Estimated by a model fitted to DFT

Q: What does ML-HSE06 give for a complex of the C-on-Ga substitution and the Ca_Ga substitutional defect at nearest-neighbour separation in wurtzite GaN?
A: The neutral-state association energy is 3.88 eV.

Task: estimate the ML-estimated HSE06 result for the O monovacancy and one K atom in an interstitial position on neighbouring sites in α-quartz SiO2.
Answer: pair binding energy (v_O(+2) + K_i(+1) → v_O–K_i(+3)) -1.18 eV

Task: estimate the ML-HSE06 result for a Li_Al substitution paired with a Cl interstitial in w-AlN.
Answer: binding energy (positive if they attract) (Fermi level at mid-gap) 2.45 eV

Task: estimate the ML-estimated HSE06 result for an extra Ga atom between lattice sites with F at a site normally held by O as its nearest neighbour in β-Ga2O3 (space group C2/m).
Answer: binding energy (positive if they attract) (F_O(+1) + Ga_i(+3) → F_O–Ga_i(+4)) -1.16 eV

Task: estimate the estimated HSE06 result for the Lu_Al-Mo_Al pair in alpha-Al2O3 (space group R-3c).
Answer: binding energy (positive if they attract) (Lu_Al(0) + Mo_Al(+2) → Lu_Al–Mo_Al(+2)) 0.14 eV

Task: estimate the ML-predicted HSE06 result for Sc atom at an interstitial site [+3] in rock-salt MgO.
Answer: activation energy for migration 2.26 eV

Q: What does ML-HSE06 give for the 1NN complex of one Te atom in place of a host O atom with Re substituting for Hf in monoclinic HfO2?
A: The energy gain upon Re_Hf(-2) + Te_O(0) → Re_Hf–Te_O(-2) is 1.55 eV.

Q: What does ML-HSE06 give for a vacancy of In next to interstitial Na in zinc-blende InP (remark: shallow levels aren't counted)?
A: The distance of the 0/-1 level below the conduction band is 1.05 eV.

Q: What does ML-estimated HSE06 give for a N_i interstitial beside arsenic substituting for carbon in diamond (C) (remark: shallow levels aren't counted)?
A: The ε(+1/0) above the valence band maximum is 1.79 eV.

Task: estimate the ML-HSE06 result for Ga on Si's site next to interstitial Ni in 4H-SiC (space group P63mc).
Answer: binding energy (positive if they attract) (Ga_Si(0) + Ni_i(+1) → Ga_Si–Ni_i(+1)) 1.15 eV

Task: estimate the estimated HSE06 result for a complex of one Sr atom in place of a host In atom and O at an interstitial site at nearest-neighbour separation in bixbyite In2O3 (remark: shallow levels aren't counted).
Answer: E(+1/0) − E_VBM 1.19 eV

Task: estimate the ML-predicted r2SCAN result for Sr in interstitial configuration in the +2 charge state in LiTaO3 (space group R3c) (rhombohedral).
Answer: migration barrier 1.99 eV